Estimates from a network trained on simulations for real and hypothetical materials (not simulated directly).

formula, space group, system, theory, result
triclinic MnH8C10O4F6, P-1, -, ML-r2SCAN+rVV10 shifted to the HSE06 gap, efficiency of an ideal solar cell 0.5 μm thick by direct absorption 0.0 %
orthorhombic MnPdGe, Pnma, -, ML-r²SCAN, resistivity times mean free path 19.4 ×10⁻¹⁶ Ω m²
orthorhombic CdYS2Cl, Pnma, -, ML-r²SCAN, elastic constant (C44) 19.4 GPa
Sr2CaO3, P-3m1, -, ML-r²SCAN, highest polar longitudinal frequency 506 cm-1
rhombohedral Cs2KSc3F12, R-3m, -, ML-r2SCAN + spin-orbit coupling, r2SCAN gap with the coupling 7.12 eV
Hf3NiO, Cmcm, -, ML-r²SCAN, spin polarisation at Fermi level 2 %
tetragonal K3ZnIr11O24, P-42m, -, ML-r²SCAN, daylight through a 10 nm film 81.1 %
CaIrSi, Pnma, -, ML-r²SCAN, vibrational free energy (1000 K) -356 meV/atom
tetragonal Ba2MoPt, P4/mmm, -, ML-r²SCAN, least unscreened plasma energy over polarisations 2.18 eV
tetragonal Se2Ni8Sn, P4/mmm, -, ML-r²SCAN, interband ε2 (1.5 eV) 31.1
YPtZn, Pnma, -, ML-r²SCAN, unscreened plasma energy of free electrons 4.14 eV
orthorhombic Sr6Cu4GeF24, Cmce, -, ML-r2SCAN and HSE06, total infrared intensity 7039 km/mol
cubic Ni6Mn2V, Fm-3m, -, ML-r²SCAN, daylight through a 10 nm film 12.3 %
orthorhombic Zr4Rh3Cu, Pmmm, -, ML-r²SCAN, interband ε2 (3 eV) 9.3
TlFe2F6, P42nm, at 300 K, ML-r2SCAN+U, isochoric heat capacity 2.48 MJ/(m³ K)
AlB2 (0001) on top of HfB12 (111), -, -, ML-r2SCAN+rVV10, contact potential -0.25 eV